# Properties predicted by machine learning for real and hypothetical materials (not first-principles results)

RhNbO4 (space group Cm, No. 8) was studied in ML-r2SCAN meta-GGA, where its clamped-ion dielectric permittivity ε(∞) equals 7.86. Within ML-HSE06 + spin-orbit coupling, a Mg0.8125Zn0.1875Se/In0.125Ga0.875As0.5Sb0.5 heterostructure grown on MgS0.6875Se0.3125(110) (remark: this method failed a lab check) is found to have an electron barrier from Zn0.1875Mg0.8125Se into In0.125Ga0.875As0.5Sb0.5 of -0.32 eV. Tin dissolved at low concentration in Rh was studied in ML-r2SCAN meta-GGA, where its heat of solution with respect to the pure elemental solute equals -0.70 eV. Within ML-r2SCAN meta-GGA, a film of Ni3Sc on a-SiO2 (remark: a learned potential made the glass) is found to have an unrelaxed work of adhesion of 1.81 J/m². amorphous Si40Al32Y19B9 oxynitride with 42% N was studied in ML-r2SCAN with HSE06's shift (remark: a learned potential made the glass; this method failed a lab check), where its predicted Tauc gap equals 4.74 eV. AlAs/ZnS0.3125Se0.125Te0.5625 on In0.125Al0.875As(001) was studied in ML-HSE06 + spin-orbit coupling (remark: this method failed a lab check), where its hole barrier from AlAs into ZnS0.3125Se0.125Te0.5625 equals -0.19 eV. Within ML-r2SCAN meta-GGA, YMnGa3 (space group Cmmm, No. 65) is found to have a room-temperature resistivity of 64 μΩ·cm. a (101)-oriented YCu2Si2 surface (space group I4/mmm, No. 139) was studied in ML-r2SCAN meta-GGA, where its surface energy equals 1.75 J/m². P-3m1 ZrSe2(0001) on Fm-3m PbTe(100) was studied in ML-r2SCAN+rVV10 with HSE06 band edges, where its hole barrier from ZrSe2 into PbTe equals -0.77 eV. a bilayer of GeMnS4 was studied in ML-r2SCAN+rVV10 (remark: this method failed a lab check), where its energy per unit area required to separate the layers equals 0.285 J/m². Cs2SbH (space group Cmcm, No. 63) was studied in ML-r2SCAN+rVV10, where its hole effective mass mp* equals 1.60 mₑ. Within ML-r2SCAN+rVV10, C8H7N3O3 (space group Cc, No. 9) is found to have a hole effective mass mp* of 7.4 mₑ. a (010)-oriented InVO4 surface (space group P2/c, No. 13) was studied in an ML model of the study of adsorption in HSE06 (starting from r2SCAN's structures), where its E_ads(Cl) from HSE06 equals 0.96 eV. CdGeSbP (space group Cc) was studied in ML-r2SCAN+rVV10, where its average electron effective mass equals 0.061 mₑ. A H interstitial (H_i) in CdBe2Se3 (space group Fdd2, No. 43) was studied in an ML model of the study of a defect (r2SCAN, against HSE06's band edges) (remark: further charges may be stable), where its ΔHf of the defect at EF = E_VBM + Eg/2 in its most favorable growth limit equals 2.03 eV. a SrTi0.5Hf0.5O3/LaScO3 heterostructure grown on BaTiO3(001) was studied in an ML model of a dielectric-dependent hybrid + spin-orbit coupling (remark: this method failed a lab check), where its electron barrier from SrHf0.5Ti0.5O3 into LaScO3 equals 1.67 eV. Within an ML model of the study of a defect (r2SCAN, against HSE06's band edges), a H interstitial (H_i) in orthorhombic Ta3N5 (remark: further charges may be stable) is found to have a ΔHf of the defect at EF = E_VBM + Eg/2 in its most favorable growth limit of 0.23 eV. TaIn6Cd5 (space group Cmmm, No. 65) was studied in ML-r2SCAN meta-GGA, where its plasma frequency equals 4.43 eV. a Sn0.0625Si0.9375/Ge0.28125Si0.71875 heterostructure grown on Si0.8125Ge0.1875(110) was studied in ML-HSE06 + spin-orbit coupling (remark: this method failed a lab check), where its hole barrier from Si0.9375Sn0.0625 into Si0.71875Ge0.28125 equals -0.02 eV. a film of crystalline Mo3Mn on a-HfO2 was studied in ML-r2SCAN meta-GGA (remark: a learned potential made the glass; this method failed a lab check), where its effective metal work function equals 4.02 eV. Co2TaMg (space group Fm-3m, No. 225) was studied in ML-r2SCAN+rVV10, where its formation energy per atom equals -0.14 eV per atom. monolayer BiOBr supported on Ta2Se was studied in ML-r2SCAN+rVV10 with HSE06 band edges (remark: this method failed a lab check), where its Schottky barrier height for electrons equals -0.41 eV. Within ML-r2SCAN meta-GGA, the amorphous SiO2/HfO2 interface modified by an oxide layer of 75 at.% Yb and 25 at.% Ac on a cation basis (remark: a learned potential made the glass; this method failed a lab check; the HfO2 is largely crystalline) is found to have a gate threshold voltage shift of -0.378 V. K3TaH7 (space group Fmm2, No. 42) was studied in ML-r2SCAN meta-GGA, where its hole effective mass mp* equals 7.8 mₑ. BaHf0.25Sn0.75O3/LaScO3 on SrZrO3(001) was studied in an ML model of a dielectric-dependent hybrid + spin-orbit coupling (remark: this method failed a lab check), where its electron barrier from BaHf0.25Sn0.75O3 into LaScO3 equals 2.07 eV. amorphous hafnium zirconium silicon oxide (Hf0.52Zr0.35Si0.13O2) was studied in ML-r2SCAN with HSE06's shift (remark: a learned potential made the glass; this method failed a lab check), where its predicted Tauc gap equals 5.34 eV. a LaSc0.25Ga0.75O3/Pb0.5Sr0.5SnO3 heterostructure grown on SrSnO3(001) was studied in an ML model of a dielectric-dependent hybrid + spin-orbit coupling (remark: this method failed a lab check), where its hole barrier from LaGa0.75Sc0.25O3 into Sr0.5Pb0.5SnO3 equals -0.42 eV. Within ML-r2SCAN meta-GGA, La7InB5O19 (space group Ibam) is found to have an average electron effective mass of 5.7 mₑ. Within ML-HSEsol, Al4Cd3I17Cl (space group P21/m, No. 11) is found to have a formation energy per atom of -0.77 eV per atom. Within ML-r2SCAN+rVV10, a (20-1)-oriented Cs2Cd3S6 surface (space group C2/c, No. 15) is found to have an ionization potential of 4.20 eV. Within ML-r2SCAN+rVV10, a (0001)-oriented Te2S surface (space group P63mc, No. 186) is found to have a surface energy of 0.17 J/m². Within ML-r2SCAN+rVV10 with HSE06 band edges, Pb(111)/LiYF4(112) is found to have a Schottky barrier height for electrons of 3.74 eV.